Predictions of a model fitted to DFT.

When Pd and Te on each other's sites in MnPdTe4 in P2/m (charge: 0) is calculated with ML-r2SCAN, the energy cost of swapping two nearby atoms is 1.50 eV.